{"compound": "ZnSe0.75Te0.25/Hg0.1875Zn0.8125Se0.875Te0.125 on Hg0.5625Mg0.4375S(001)", "method": "ML-HSE06+SOC", "remark": "this method failed a lab check", "valence band discontinuity ΔEv (positive if higher in ZnSe0.75Te0.25) [eV]": 0.05}
{"compound": "AlxGa1−xP (x = 0.75)/In0.25Ga0.75As0.3125P0.6875 interface on a (110) GaAs0.8125P0.1875 substrate", "method": "ML-HSE06+SOC", "remark": "this method failed a lab check", "valence band discontinuity ΔEv (positive if higher in Al0.75Ga0.25P) [eV]": -0.54}
{"compound": "In0.1875Ga0.8125N/Mg0.3125Zn0.6875O on ZnO(0001)", "method": "ML-HSE06+SOC", "remark": "this method failed a lab check", "valence band discontinuity ΔEv (positive if higher in In0.1875Ga0.8125N) [eV]": 0.39}
{"compound": "Al0.0625Ga0.9375As0.25P0.75/GaP on GaP(110)", "method": "ML-HSE06+SOC", "remark": "this method failed a lab check", "valence band discontinuity ΔEv (positive if higher in Al0.0625Ga0.9375As0.25P0.75) [eV]": 0.19}
{"compound": "Ge/ZnS0.5Se0.4375Te0.0625 interface on a (001) Ge substrate", "method": "ML-HSE06+SOC", "remark": "this method failed a lab check", "valence band discontinuity ΔEv (positive if higher in Ge) [eV]": 1.45}
{"compound": "In0.3125Ga0.6875As0.75Sb0.25/In0.625Al0.375As on InP(001)", "method": "ML-HSE06+SOC", "remark": "this method failed a lab check", "valence band discontinuity ΔEv (positive if higher in In0.3125Ga0.6875As0.75Sb0.25) [eV]": 0.44}
{"compound": "CdS/AlP1−xSbx (x = 0.5625) interface on a (001) InP substrate", "method": "ML-HSE06+SOC", "remark": "this method failed a lab check", "valence band discontinuity ΔEv (positive if higher in CdS) [eV]": -1.47}
{"compound": "InAs/InAs1−xPx (x = 0.5625) interface on a (001) In0.75Al0.25As substrate", "method": "ML-HSE06+SOC", "remark": "this method failed a lab check", "valence band discontinuity ΔEv (positive if higher in InAs) [eV]": 0.28}
{"compound": "CdSe/AlSb interface on a (001) GaSb substrate", "method": "ML-HSE06+SOC", "remark": "this method failed a lab check", "valence band discontinuity ΔEv (positive if higher in CdSe) [eV]": -1.17}
{"compound": "InxAl1−xAs (x = 0.5)/InxAl1−xAs (x = 0.9375) interface on a (001) InP substrate", "method": "ML-HSE06+SOC", "remark": "this method failed a lab check", "valence band discontinuity ΔEv (positive if higher in In0.5Al0.5As) [eV]": -0.36}
{"compound": "InAs1−xPx (x = 0.25)/In0.1875Al0.8125As0.5625Sb0.4375 interface on a (110) InSb substrate", "method": "ML-HSE06+SOC", "remark": "this method failed a lab check", "valence band discontinuity ΔEv (positive if higher in InAs0.75P0.25) [eV]": -0.08}
{"compound": "AlAs0.4375P0.5625/InAs0.25P0.75 on GaAs(110)", "method": "ML-HSE06+SOC", "remark": "this method failed a lab check", "valence band discontinuity ΔEv (positive if higher in AlAs0.4375P0.5625) [eV]": -0.69}
{"compound": "In0.25Ga0.75P0.375Sb0.625/InxAl1−xAs (x = 0.875) interface on a (001) AlP0.25Sb0.75 substrate", "method": "ML-HSE06+SOC", "remark": "this method failed a lab check", "valence band discontinuity ΔEv (positive if higher in In0.25Ga0.75P0.375Sb0.625) [eV]": 0.43}
{"compound": "In0.3125Ga0.6875As0.6875P0.3125/CdxMg1−xS (x = 0.5625) interface on a (001) GaAs substrate", "method": "ML-HSE06+SOC", "remark": "this method failed a lab check", "valence band discontinuity ΔEv (positive if higher in In0.3125Ga0.6875As0.6875P0.3125) [eV]": 1.76}
{"compound": "InxGa1−xAs (x = 0.375)/AlxGa1−xP (x = 0.625) interface on a (001) InP substrate", "method": "ML-HSE06+SOC", "remark": "this method failed a lab check", "valence band discontinuity ΔEv (positive if higher in In0.375Ga0.625As) [eV]": 0.42}
{"compound": "Hg0.1875Cd0.125Mg0.6875S/In0.5Al0.5P on GaAs(001)", "method": "ML-HSE06+SOC", "remark": "this method failed a lab check", "valence band discontinuity ΔEv (positive if higher in Hg0.1875Cd0.125Mg0.6875S) [eV]": -1.11}
{"compound": "Hg0.125Cd0.3125Mg0.5625S0.75Te0.25/InxAl1−xAs (x = 0.9375) interface on a (001) GaSb substrate", "method": "ML-HSE06+SOC", "remark": "this method failed a lab check", "valence band discontinuity ΔEv (positive if higher in Hg0.125Cd0.3125Mg0.5625S0.75Te0.25) [eV]": -0.81}
{"compound": "In0.1875Al0.125Ga0.6875As0.625P0.375/ZnxCd1−xSe (x = 0.625) interface on a (001) GaAs substrate", "method": "ML-HSE06+SOC", "remark": "this method failed a lab check", "valence band discontinuity ΔEv (positive if higher in In0.1875Al0.125Ga0.6875As0.625P0.375) [eV]": 0.57}
{"compound": "In0.125Al0.75Ga0.125As/InAs interface on a (001) GaAs substrate", "method": "ML-HSE06+SOC", "remark": "this method failed a lab check", "valence band discontinuity ΔEv (positive if higher in In0.125Al0.75Ga0.125As) [eV]": -0.68}
{"compound": "GaAs/InxGa1−xP (x = 0.9375) interface on a (001) InP substrate", "method": "ML-HSE06+SOC", "remark": "this method failed a lab check", "valence band discontinuity ΔEv (positive if higher in GaAs) [eV]": 0.59}
{"compound": "InxAl1−xP (x = 0.8125)/AlAs1−xSbx (x = 0.125) interface on a (110) InP substrate", "method": "ML-HSE06+SOC", "remark": "this method failed a lab check", "valence band discontinuity ΔEv (positive if higher in In0.8125Al0.1875P) [eV]": -0.29}
{"compound": "AlxGa1−xAs (x = 0.3125)/AlAs1−xSbx (x = 0.5) interface on a (110) AlP substrate", "method": "ML-HSE06+SOC", "remark": "this method failed a lab check", "valence band discontinuity ΔEv (positive if higher in Al0.3125Ga0.6875As) [eV]": -0.40}
{"compound": "Mg0.1875Cd0.0625Zn0.75O/AlxGa1−xN (x = 0.125) interface on a (0001) In0.3125Ga0.6875N substrate", "method": "ML-HSE06+SOC", "remark": "this method failed a lab check", "valence band discontinuity ΔEv (positive if higher in Mg0.1875Cd0.0625Zn0.75O) [eV]": -0.12}
{"compound": "GaSb/Al0.4375Ga0.5625As0.125Sb0.875 interface on a (001) InP substrate", "method": "ML-HSE06+SOC", "remark": "this method failed a lab check", "valence band discontinuity ΔEv (positive if higher in GaSb) [eV]": 0.30}
{"compound": "In0.8125Al0.1875As0.0625P0.9375/Zn0.25Cd0.125Mg0.625S0.875Te0.125 on InP(001)", "method": "ML-HSE06+SOC", "remark": "this method failed a lab check", "valence band discontinuity ΔEv (positive if higher in In0.8125Al0.1875As0.0625P0.9375) [eV]": 0.72}
{"compound": "MgS/InxGa1−xSb (x = 0.3125) interface on a (110) InP substrate", "method": "ML-HSE06+SOC", "remark": "this method failed a lab check", "valence band discontinuity ΔEv (positive if higher in MgS) [eV]": -2.49}
{"compound": "MgS1−xTex (x = 0.0625)/InxGa1−xAs (x = 0.5625) interface on a (001) InP substrate", "method": "ML-HSE06+SOC", "remark": "this method failed a lab check", "valence band discontinuity ΔEv (positive if higher in MgS0.9375Te0.0625) [eV]": -1.62}
{"compound": "In0.125Al0.1875Ga0.6875As/Hg0.0625Zn0.9375Se0.875Te0.125 interface on a (110) GaAs substrate", "method": "ML-HSE06+SOC", "remark": "this method failed a lab check", "valence band discontinuity ΔEv (positive if higher in In0.125Al0.1875Ga0.6875As) [eV]": 0.56}
{"compound": "Si1−xGex (x = 0.375)/AlAs1−xSbx (x = 0.0625) interface on a (001) MgS0.45Se0.55 substrate", "method": "ML-HSE06+SOC", "remark": "this method failed a lab check", "valence band discontinuity ΔEv (positive if higher in Si0.625Ge0.375) [eV]": 0.65}
{"compound": "In0.125Ga0.875As0.8125P0.1875/AlxGa1−xAs (x = 0.1875) interface on a (001) GaAs substrate", "method": "ML-HSE06+SOC", "remark": "this method failed a lab check", "valence band discontinuity ΔEv (positive if higher in In0.125Ga0.875As0.8125P0.1875) [eV]": 0.06}
{"compound": "In0.8125Ga0.1875As0.5P0.5/Zn0.25Cd0.3125Mg0.4375S0.5Se0.5 interface on a (110) Zn0.5Mg0.5Se substrate", "method": "ML-HSE06+SOC", "remark": "this method failed a lab check", "valence band discontinuity ΔEv (positive if higher in In0.8125Ga0.1875As0.5P0.5) [eV]": 1.44}
{"compound": "Ge0.9375Sn0.0625/Si0.3125Ge0.6875 on Ge(110)", "method": "ML-HSE06+SOC", "remark": "this method failed a lab check", "valence band discontinuity ΔEv (positive if higher in Ge0.9375Sn0.0625) [eV]": 0.35}